Output of a DFT surrogate for known or invented materials (not first-principles results):

FeSn on GaAs(001) / ML-r2SCAN / interface energy: 1.3 J/m²